Surrogate-model predictions

1. B2 NdCd (110) grown on rhombohedral AlF$_{3}$ (10-14): estimated r2SCAN+rVV10 (remark: this method failed a lab check: work of separation) work of separation W$_{sep}$ 0.99 J m-2
2. P6/mmm BaAg5(10-10) on P-3m1 TiSe2(0001): estimated r2SCAN+rVV10 work of separation W$_{sep}$ 1.31 J m-2